These calculated values have been blurred a little, so none is exact

When La on Hf's site next to N on O's site in monoclinic HfO2 in P21/c is calculated with approximate hybrid DFT (HSE06) (remark: La_Hf–N_O(+4) may not be converged; the host may rearrange around La_Hf–N_O(+3); the host may rearrange around La_Hf–N_O(+4)), the trap level E_t − E_v (4+/3+) is 0.26 eV.